Estimated by a model fitted to DFT

crystal & symmetry & case & functional & result \\
\hline
alpha-gallium nitride & - & sulfur on the nitrogen site adjacent to rhenium on the gallium site & ML-predicted HSE06 & binding energy (positive if they attract) (Re_Ga(+3) + S_N(+1) → Re_Ga–S_N(+4)) -1.95 eV \\
3C-SiC & F-43m & Se on Si's site next to interstitial H & estimated HSE06 & binding energy (positive if they attract) (between neutral defects) 1.88 eV \\
o-hafnium oxide & Pca2$_{1}$, No. 29 & sulfur on the oxygen site adjacent to indium on the hafnium site & ML-estimated HSE06 & binding energy (positive if they attract) (In_Hf(-1) + S_O(+2) → In_Hf–S_O(+1)) 0.83 eV \\
zinc-blende ZnSe & F$\bar{4}$3m, No. 216 & hydrogen in an interstitial position adjacent to tin on the zinc site & ML-HSE06 & binding energy (positive if they attract) (between neutral defects) 1.1 eV \\
α-Al2O3 & R-3c & Fe on Al's site next to interstitial Li & surrogate HSE06 & binding energy (positive if they attract) (Fe_Al(-1) + Li_i(-1) → Fe_Al–Li_i(-2)) 1.44 eV \\
InGaZnO4 & P2/m & Ba on Ga's site next to a vacancy of Zn, an ordered alloy & ML-estimated HSE06 & binding energy (positive if they attract) (Ba_Ga(-1) + v_Zn(+1) → Ba_Ga–v_Zn(0)) 1.94 eV \\
2H-aluminum nitride & - & vacant nitrogen site adjacent to strontium on the aluminum site & ML-HSE06 & binding energy (positive if they attract) (Sr_Al(-1) + v_N(0) → Sr_Al–v_N(-1)) 1.77 eV \\
monoclinic gallium oxide & - & tantalum on the gallium site adjacent to carbon on the oxygen site & estimated HSE06 & binding energy (positive if they attract) (between neutral defects) 1.95 eV \\
tungstenite (tungsten disulfide) & P6$_{3}$/mmc, No. 194 & nitrogen in an interstitial position adjacent to beryllium on the tungsten site & estimated HSE06 & binding energy (positive if they attract) (Be_W(-2) + N_i(0) → Be_W–N_i(-2)) 1.59 eV \\
tetragonal strontium titanate & - & phosphorus on the strontium site adjacent to cadmium on the strontium site & surrogate HSE06 & binding energy (positive if they attract) (between neutral defects) 0.11 eV \\
β-silicon nitride & - & selenium on the nitrogen site adjacent to boron on the silicon site & ML-HSE06 & binding energy (positive if they attract) (B_Si(-1) + Se_N(+1) → B_Si–Se_N(0)) 1.69 eV \\
rutile titanium dioxide & - & nickel in an interstitial position adjacent to sodium in an interstitial position & ML-HSE06 & binding energy (positive if they attract) (between neutral defects) 0.08 eV \\
alpha-quartz SiO2 & P3221 & Y on Si's site next to interstitial F & estimated HSE06 & binding energy (positive if they attract) (between neutral defects) 1.78 eV \\
wurtzite zinc oxide & - & copper in an interstitial position adjacent to chromium in an interstitial position & estimated HSE06 & binding energy (positive if they attract) (Cr_i(+3) + Cu_i(+2) → Cr_i–Cu_i(+5)) -1.74 eV \\
MgO & Fm-3m & Ti on Mg's site next to Zr on Mg's site & estimated HSE06 & binding energy (positive if they attract) (Ti_Mg(0) + Zr_Mg(0) → Ti_Mg–Zr_Mg(0)) 0.49 eV \\
cubic BAs & F-43m & Li on B's site next to interstitial Mn & estimated HSE06 & binding energy (positive if they attract) (between neutral defects) 2.1 eV \\
HZO & Pc, No. 7 & phosphorus on the oxygen site adjacent to gallium on the hafnium site, chemically ordered alloy & surrogate HSE06 & binding energy (positive if they attract) (Ga_Hf(-1) + P_O(+7) → Ga_Hf–P_O(+6)) 2.95 eV \\
quartz-type germanium dioxide & - & scandium on the germanium site adjacent to fluorine on the oxygen site & ML-estimated HSE06 & binding energy (positive if they attract) (F_O(+1) + Sc_Ge(0) → F_O–Sc_Ge(+1)) 1.14 eV \\
diamond cubic silicon & Fd$\bar{3}$m, No. 227 & silicon self-interstitial adjacent to substitutional cadmium & surrogate HSE06 & binding energy (positive if they attract) (Cd_Si(0) + Si_i(+2) → Cd_Si–Si_i(+2)) 2.75 eV \\
tetragonal rutile tin dioxide & - & nickel in an interstitial position adjacent to molybdenum on the tin site & surrogate HSE06 & binding energy (positive if they attract) (Mo_Sn(0) + Ni_i(0) → Mo_Sn–Ni_i(0)) 0.51 eV \\
zinc-blende cadmium telluride & - & iron in an interstitial position adjacent to arsenic on the tellurium site & surrogate HSE06 & binding energy (positive if they attract) (As_Te(-1) + Fe_i(+1) → As_Te–Fe_i(0)) 0.6 eV \\
2H-MoS2 & P63/mmc & F on S's site next to interstitial Na & ML-estimated HSE06 & binding energy (positive if they attract) (F_S(0) + Na_i(+1) → F_S–Na_i(+1)) 0.1 eV \\
zinc-blende gallium arsenide & - & manganese in an interstitial position adjacent to iron on the gallium site & ML-estimated HSE06 & binding energy (positive if they attract) (Fermi level at the conduction band's bottom) 0.42 eV \\